Learned estimates of DFT results for known or invented materials:

Formula, Symmetry, Case, Method, Remark, Result
InGe3N3, P-3, "neutral Ge vacancy, Ge-rich", ML-DFT-r2SCAN, -, formation energy 1.2 eV
Tc3Ta in contact with Al2O3, -, -, ML-DFT-r2SCAN, a learned potential made the glass; this method failed a lab check, effective work function 4.1 eV
HfTa2Si2 (010) surface, "Immm, orthorhombic", -, ML-DFT-PBEsol, -, work function 4.6 eV
P4mm BaTiO3(110) on R3m BaTiO3(11-20), -, -, ML-r²SCAN+rVV10, this method failed a lab check, work of separation 3.0 J/m²
NiZnGa4, "P4/mcc, tetragonal", -, ML-DFT-r2SCAN, -, predicted band gap 0.0 eV
CuAu7, "Fm-3m, cubic", -, ML-DFT-r2SCAN, -, bulk modulus 154 GPa
InNbTe4, P2/m, -, ML-r²SCAN+rVV10, -, bulk modulus 30 GPa
Pt2Ga3/Si (001) interface, -, -, ML-r²SCAN with HSE06 band edges, this method failed a lab check, electron barrier 0.7 eV
"(Pr,Zr)Ox-inserted amorphous SiO2/HfO2 (inserted cations: 50% Pr, 50% Zr)", -, -, ML-DFT-r2SCAN, a learned potential made the glass; this method failed a lab check; the HfO2 is largely crystalline, threshold shift -0.37 V
Ba3In2P4, "C2/c, monoclinic", -, ML-DFT-r2SCAN, -, shear modulus 23 GPa
YSc3Zn4, "P2_1, monoclinic", -, ML-DFT-r2SCAN, -, predicted band gap 0.0 eV
MgI2 (0001) on BaAl2Te4 (100), -, -, ML-r²SCAN+rVV10, this method failed a lab check, work of separation 0.1 J/m²
a-Si0.52Y0.4Al0.08O1.132N0.419, -, -, ML-DFT-r2SCAN, a learned potential made the glass, formation energy -2.8 eV/atom
Au3Ge2V2, "C2/m, monoclinic", -, ML-DFT-r2SCAN, -, bulk modulus 112 GPa
hexagonal NbN (10-10) on Ba2PbO4 (001), -, -, ML-r²SCAN+rVV10, this method failed a lab check, work of separation 0.9 J/m²
1T'-MoTe2 (001) on cubic CdS (110), -, -, ML-r²SCAN+rVV10 with HSE06 band edges, this method failed a lab check, electron barrier 0.5 eV
Hf7ZrO16, P-42m, "neutral O vacancy, O-rich", ML-DFT-r2SCAN, -, formation energy 6.4 eV
LaSc3Se6, "Fdd2, orthorhombic", "migration of the Se interstitial, path: the easiest", ML-HSE06 on a learned potential's paths, -, migration barrier 0.4 eV
Mn5CP2 (20-1) surface, "C2/m, monoclinic", -, ML-DFT-r2SCAN, -, work function 4.1 eV
Ca2Ga6Al, P-3m1, -, ML-DFT-r2SCAN, -, bulk modulus 61 GPa
copper tantalum selenide (100) surface, "P-43m, cubic", from the bulk band edges, ML-DFT-r2SCAN, -, ionization potential 4.7 eV
amorphous Si69Sc15Al13Sr3 oxynitride with 6% N, -, -, ML-DFT-r2SCAN, a learned potential made the glass, predicted gap with tail states 3.9 eV
amorphous As28Sb33Hf9Te30, -, -, ML-r²SCAN+rVV10, a learned potential made the glass, formation energy -0.1 eV/atom
yttrium oxytungstate, "P2_12_12_1, orthorhombic", Yb substitutional on W, ML-r²SCAN with HSE06 band edges, further charges may be stable, transition level above valence band (0/-1) 1.4 eV